Neural-network predictions for real and hypothetical materials.

With ML-r2SCAN with HSE06 band edges, we obtain for CuTe on top of Si(111), with interfacial Pt (remark: this method failed a lab check) an electron barrier of 0.51 eV.

Calculations on NbAu2 on top of 6H-SiC(000-1) with ML-r2SCAN with HSE06 band edges (remark: this method failed a lab check) yield an electron barrier of 1.33 eV.

With ML-r2SCAN with HSE06 band edges, we obtain for PdCu3 on top of GaAs(110) (remark: this method failed a lab check) an electron barrier of 0.67 eV.

With ML-r2SCAN with HSE06 band edges, we obtain for Cr3Ga on top of CdSe(0001) (remark: this method failed a lab check) an electron barrier of -0.36 eV.

Calculations on YCu2 on In2AsP(001) with ML-r2SCAN with HSE06 band edges (remark: this method failed a lab check) yield an electron barrier of -0.32 eV.

Calculations on TaNi2 on top of SiGe(110) with ML-r2SCAN with HSE06 band edges (remark: this method failed a lab check) yield an electron barrier of 0.65 eV.

With ML-r2SCAN with HSE06 band edges, we obtain for Ni2B on top of GaAs(001) (remark: this method failed a lab check) an electron barrier of 0.70 eV.

With ML-r2SCAN with HSE06 band edges, we obtain for LaGa2 on top of BAs(001) (remark: this method failed a lab check) an electron barrier of 1.14 eV.

With ML-r2SCAN with HSE06 band edges, we obtain for YS on top of BP(001) (remark: this method failed a lab check) an electron barrier of 1.33 eV.

With ML-r2SCAN with HSE06 band edges, we obtain for Mg2La on top of 3C-SiC(001) (remark: this method failed a lab check) an electron barrier of 0.36 eV.

Calculations on NiSb2 on top of Ga2AsP(001) with ML-r2SCAN with HSE06 band edges (remark: this method failed a lab check) yield an electron barrier of 1.23 eV.

Calculations on NbSi2 on top of diamond(001) with ML-r2SCAN with HSE06 band edges (remark: this method failed a lab check) yield an electron barrier of 4.23 eV.

Calculations on Nb3Pt on top of AlGaN2(000-1) with ML-r2SCAN with HSE06 band edges (remark: this method failed a lab check) yield an electron barrier of 1.79 eV.

With ML-r2SCAN with HSE06 band edges, we obtain for TiPt3 on top of β-Ga2O3(001) (remark: this method failed a lab check) an electron barrier of 0.38 eV.

Calculations on Co2Si on AlN(10-10) with ML-r2SCAN with HSE06 band edges (remark: this method failed a lab check) yield an electron barrier of 2.78 eV.

Calculations on V5Si3 on top of Ga2AsP(001) with ML-r2SCAN with HSE06 band edges (remark: this method failed a lab check) yield an electron barrier of 1.01 eV.

With ML-r2SCAN with HSE06 band edges, we obtain for MgRh on top of ZnO(10-10) (remark: this method failed a lab check) an electron barrier of -0.05 eV.

Calculations on Lu on top of O-terminated diamond(111) with ML-r2SCAN with HSE06 band edges (remark: this method failed a lab check) yield an electron barrier of 4.10 eV.

With ML-r2SCAN with HSE06 band edges, we obtain for LaPt2 on top of InGaP2(110) (remark: this method failed a lab check) an electron barrier of 0.80 eV.

Calculations on RuAl on top of c-BN(110) with ML-r2SCAN with HSE06 band edges (remark: this method failed a lab check) yield an electron barrier of 3.04 eV.

With ML-r2SCAN with HSE06 band edges, we obtain for Pd2B on top of GaN(000-1) (remark: this method failed a lab check) an electron barrier of 0.80 eV.

With ML-r2SCAN with HSE06 band edges, we obtain for PdSn on top of Cd2SeTe(001) (remark: this method failed a lab check) an electron barrier of 0.08 eV.

With ML-r2SCAN with HSE06 band edges, we obtain for WNi4 on top of Si(110), with interfacial Sb (remark: this method failed a lab check) an electron barrier of 0.43 eV.

Calculations on La3S4 on top of diamond(001) with ML-r2SCAN with HSE06 band edges (remark: this method failed a lab check) yield an electron barrier of 4.04 eV.

With ML-r2SCAN with HSE06 band edges, we obtain for TiAl2 on top of GaN(000-1) (remark: this method failed a lab check) an electron barrier of 0.52 eV.

With ML-r2SCAN with HSE06 band edges, we obtain for TaCr2 on top of AlGaN2(0001) (remark: this method failed a lab check) an electron barrier of 1.35 eV.

With ML-r2SCAN with HSE06 band edges, we obtain for V on top of c-BN(001) (remark: this method failed a lab check) an electron barrier of 3.02 eV.

With ML-r2SCAN with HSE06 band edges, we obtain for Pt3Sn on top of ZnSe(001) (remark: this method failed a lab check) an electron barrier of 1.16 eV.

Calculations on IrSn2 on top of Ga2AsSb(001) with ML-r2SCAN with HSE06 band edges (remark: this method failed a lab check) yield an electron barrier of 0.20 eV.

With ML-r2SCAN with HSE06 band edges, we obtain for TaIr on Ge(111) (remark: this method failed a lab check) an electron barrier of 0.58 eV.

Calculations on ErS on top of AlN(10-10) with ML-r2SCAN with HSE06 band edges (remark: this method failed a lab check; 4f levels left out) yield an electron barrier of 2.18 eV.

Calculations on ScB12 on top of InGaP2(001) with ML-r2SCAN with HSE06 band edges (remark: this method failed a lab check) yield an electron barrier of 0.54 eV.